Machine-learning estimates, not calculations

{"formula": "Pm-3m KHgF3(100) on P-4m2 InGaAs2(100) [zincblende (110)]", "xc": "ML-r2SCAN+rVV10", "work of separation [J m⁻²]": 1.8}
{"formula": "I41/amd CaCrO4(100) on P63mc CdSe(10-10)", "xc": "ML-r2SCAN+rVV10", "work of separation [J m⁻²]": 0.3}
{"formula": "YB4 (001) on a ZrS (001) substrate", "xc": "ML-r2SCAN+rVV10", "work of separation [J m⁻²]": 1.5}
{"formula": "CdTe (110) on a KCl (100) substrate", "xc": "ML-r2SCAN+rVV10", "work of separation [J m⁻²]": 0.2}
{"formula": "CuBr (110) on a CdSiAs2 (110) substrate", "xc": "ML-r2SCAN+rVV10", "work of separation [J m⁻²]": 0.8}
{"formula": "C2/m TaAs2(20-1) on Pm-3n V3Sb(100)", "xc": "ML-r2SCAN+rVV10", "work of separation [J m⁻²]": 3.1}
{"formula": "YPo (100) on an YF3 (010) substrate", "xc": "ML-r2SCAN+rVV10", "remark": "this method failed a lab check: work of separation", "work of separation [J m⁻²]": 0.3}
{"formula": "NiSb (10-11) on a hexagonal BN (0001) substrate", "xc": "ML-r2SCAN+rVV10", "remark": "this method failed a lab check: work of separation", "work of separation [J m⁻²]": 0.6}